{"formula": "Be₂H₃I", "sg": "No. 164", "xc": "ML-r2SCAN", "electron effective mass [mₑ]": 0.60}
{"formula": "Zn₂WO₅", "sg": "No. 7", "xc": "ML-r²SCAN+U", "electron effective mass [mₑ]": 1.47}